formula & space group & case & functional & remark & result \\
\hline
KNaMg2H2F4 & Cmmm & - & ML-r²SCAN & - & r2SCAN electronic dielectric constant 2.2 \\
tetragonal MnZnGa & P4/nmm, No. 129 & (112) face & ML-r²SCAN & - & work function φ 4.3 eV \\
rhombohedral Sr$_{3}$InAlS$_{6}$ & R-3c, No. 167 & - & ML-r²SCAN & - & high-frequency dielectric constant ε$_{∞}$ 5.3 \\
SrCuCo2F8 (strontium copper cobalt fluoride) & Cmmm, orthorhombic & point defect Vac(F)⁰, F-rich conditions & ML-r²SCAN+U & - & energy of formation 3.9 eV \\
tetragonal Zn$_{2}$SeTe & P-4m2, No. 115 & - & ML-r²SCAN & - & direction-averaged coefficient of linear thermal expansion (CLTE) at room temperature 8 ppm/°C \\
hexagonal Sc$_{3}$AsSe$_{3}$ & P6$_{3}$/m, No. 176 & (20-21) face & ML-GGA-PBEsol & - & γ$_{surf}$ 0.6 J/m2 \\
K$_{0.5}$Ag$_{0.5}$TaO$_{3}$/LaSc$_{0.5}$Y$_{0.5}$O$_{3}$ heterojunction, (001) orientation, at the in-plane lattice constant of BaSn$_{0.25}$Ti$_{0.75}$O$_{3}$ & - & - & an ML model of a dielectric-dependent hybrid with spin–orbit coupling & this method failed a lab check & barrier height for electrons going from K$_{0.5}$Ag$_{0.5}$TaO$_{3}$ to LaSc$_{0.5}$Y$_{0.5}$O$_{3}$ 2.8 eV \\
Ge/MgS$_{0.625}$Te$_{0.375}$ heterojunction, (110) orientation, at the in-plane lattice constant of InP & - & - & ML-HSE06 with spin–orbit coupling & this method failed a lab check & barrier height for electrons going from Ge to MgS$_{0.625}$Te$_{0.375}$ 1.0 eV \\